Estimates from a network trained on simulations for real and hypothetical materials (not first-principles results)

When the K$_{2}$ZnGeTe$_{4}$ (110) surface [I-42m, #121] is calculated with ML-r²SCAN, the ionization potential is 3.28 eV. We ran ML-GGA-PBEsol on the AuAl$_{3}$ (111) surface [Cmcm, #63] and found that its work function is 4.24 eV. We ran ML-r2SCAN+rVV10 on the (20-21) surface of Al3GaH4S8 [P3121] and found that its ionization potential is 6.26 eV. We ran ML-r²SCAN on MnRhPtZn [F-43m, #216] and found that its estimated band gap is 0.00 eV. When Li$_{2}$TlCa$_{4}$InO$_{8}$ [P2, #3] is calculated with ML-r2SCAN+rVV10, the energy of formation is -2.47 eV per atom. When the LaSi/AlN(10-10) interface is calculated with ML-r2SCAN with HSE06 band edges (remark: this method failed a lab check), the electron barrier is 2.43 eV. When hexagonal Y$_{5}$Si$_{3}$(0001) deposited on orthorhombic SrY$_{2}$O$_{4}$(100) is calculated with ML-r2SCAN+rVV10 with HSE06 band edges (remark: this method failed a lab check), the electron barrier is 1.21 eV. When monolayer α-In2Se3 (tetrahedral In down) on NbS2 is calculated with ML-r2SCAN+rVV10 with HSE06 band edges (remark: this method failed a lab check), the electron barrier is 1.38 eV. We ran ML-r2SCAN+rVV10 on GeNi$_{2}$Te$_{3}$ [P2$_{1}$, #4] and found that its shear modulus is 47.2 GPa. We ran ML-HSE06 with spin–orbit coupling on the Al$_{0.25}$Ga$_{0.75}$Sb–Hg$_{0.4375}$Mg$_{0.5625}$Se$_{0.8125}$Te$_{0.1875}$ heterointerface on GaSb(001) (remark: this method failed a lab check) and found that its hole barrier from the first layer into the second is 1.18 eV. We ran ML-r2SCAN and HSE06 on Y$_{3}$Al$_{5}$CdTe$_{10}$S$_{7}$ [R3, #146] and found that its electronic permittivity is 6.80. When the EuNiGe$_{2}$ (001) surface [Cmcm, #63] is calculated with ML-GGA-PBEsol, the surface energy is 1.12 J/m². We ran ML-r²SCAN on Ru$_{2}$TiAl [Fm-3m, #225] and found that its energy of formation is -0.82 eV per atom. When TlAsS$_{3}$ [Pna2$_{1}$, #33] is calculated with ML-r2SCANh, the electronic permittivity is 6.04. We ran ML-HSE06 with spin–orbit coupling on the InP–In$_{0.0625}$Ga$_{0.9375}$As$_{0.3125}$Sb$_{0.6875}$ heterointerface on In$_{0.75}$Ga$_{0.25}$P(001) (remark: this method failed a lab check) and found that its electron barrier from the first layer into the second is 0.32 eV. When MgPdAgAu [F-43m, #216] is calculated with ML-r²SCAN, the energy of formation is -0.42 eV per atom.